Formula  Symmetry  Theory  ρ_calc [g/cm³]
Sc₄RhGa₃  P4/mmm, #123  ML-r²SCAN  5.7